Estimates, from a fitted model

For each compound: ML-estimated fundamental gap [eV]; ML-estimated volume per atom [Å³]; ML-estimated total thermal conductivity [W/(cm K)]
NdHSeO5: 4.9 12.60 0.017
PbTe0.55Se0.2625O0.0875S0.1: 0.40 30.1 0.0077
Rb2ZrTeO6: 3.7 13.83 0.054
K0.85Na0.15ClO3: 7.8 16.45 0.012
Sr3Fe2WO9: 2.1 12.29 0.034
Ru0.99Mo0.01NbO4: 1.0 11.03 0.055
Sb2Se1.95S1.05: 1.3 26.1 0.010
AsAg2I3O11: 3.1 14.89 0.0062
Mn2AlZnSb5Se9: 1.0 25.3 0.0075
Ge0.89Sn0.11Bi2Te4: 0.21 31.2 0.0073
ZrPbAg2S4: 1.4 21.9 0.0052
Ba0.9Eu0.1Mg2As2: 1.3 26.7 0.033
AsCe2Se4Br: 1.5 27.2 0.009
Cu2Sc2Se3S: 1.3 20.1 0.018
GaN4S4Cl3: 3.3 22.4 0.019
Sr3V2Cu2W2O5: 0.65 13.96 0.024
PrGdO3: 5.2 15.10 0.021
AlV(WO4)2: 1.0 10.68 0.039
Sr3Ta2ZnO9: 4.5 12.89 0.023
KAlMo2O8: 4.1 15.67 0.029
CsZnAsS3: 2.7 27.7 0.0076
Al0.1Ga0.9N: 3.5 11.42 0.32
In5C3N: 0.9 16.35 0.067
Ag2HgGeTe4: 0.39 30.8 0.0067